Surrogate-model predictions

| Compound | Functional | Interface separation energy [J/m²] |
|---|---|---|
| Fd-3m ScNi2(110) on P4/mcc TaTe4(100) | ML-r2SCAN+rVV10 | 2.06 |